Within ML-r2SCAN with HSE06 band edges, ScPt3 on diamond(111) (remark: this method failed a lab check) is found to have an electron barrier height of 4.23 eV.

Within ML-r2SCAN with HSE06 band edges, Si (111) with a Lu$_{5}$Si$_{3}$ overlayer, with segregated Er (remark: this method failed a lab check; 4f levels left out) is found to have an electron barrier height of 0.21 eV.

GaN (0001) with a TiNi$_{2}$Ga overlayer was studied in ML-r2SCAN with HSE06 band edges (remark: this method failed a lab check), where its electron barrier height equals 0.75 eV.

Hf5Si3 on Si(001), with segregated P was studied in ML-r2SCAN with HSE06 band edges (remark: this method failed a lab check), where its electron barrier height equals 0.29 eV.

Within ML-r2SCAN with HSE06 band edges, GaAs (001) with an InP$_{3}$ overlayer (remark: this method failed a lab check) is found to have an electron barrier height of 0.66 eV.

Within ML-r2SCAN with HSE06 band edges, Be2Fe on 4H-SiC(0001) (remark: this method failed a lab check) is found to have an electron barrier height of 1.19 eV.

LaZn4 on 4H-SiC(000-1) was studied in ML-r2SCAN with HSE06 band edges (remark: this method failed a lab check), where its electron barrier height equals 2.26 eV.

Within ML-r2SCAN with HSE06 band edges, c-BN (110) with a ScNiGa$_{2}$ overlayer (remark: this method failed a lab check) is found to have an electron barrier height of 2.83 eV.

O-terminated diamond (001) with an ErAu$_{2}$ overlayer was studied in ML-r2SCAN with HSE06 band edges (remark: this method failed a lab check; 4f levels left out), where its electron barrier height equals 3.94 eV.

InP (001) with a NbIr$_{3}$ overlayer was studied in ML-r2SCAN with HSE06 band edges (remark: this method failed a lab check), where its electron barrier height equals 0.41 eV.

AlGaN$_{2}$ (000-1) with a Nb$_{3}$Sb overlayer was studied in ML-r2SCAN with HSE06 band edges (remark: this method failed a lab check), where its electron barrier height equals 1.58 eV.

Within ML-r2SCAN with HSE06 band edges, AlGaAs$_{2}$ (001) with a PdSn$_{3}$ overlayer (remark: this method failed a lab check) is found to have an electron barrier height of 0.98 eV.

TiRu on AlGaAs2(001) was studied in ML-r2SCAN with HSE06 band edges (remark: this method failed a lab check), where its electron barrier height equals 0.87 eV.

InGaAs$_{2}$ (001) with a ZrIr$_{3}$ overlayer was studied in ML-r2SCAN with HSE06 band edges (remark: this method failed a lab check), where its electron barrier height equals -0.06 eV.

NiAs2 on AlGaN2(000-1) was studied in ML-r2SCAN with HSE06 band edges (remark: this method failed a lab check), where its electron barrier height equals 2.28 eV.

Within ML-r2SCAN with HSE06 band edges, c-BN (001) with a Ru overlayer (remark: this method failed a lab check) is found to have an electron barrier height of 3.57 eV.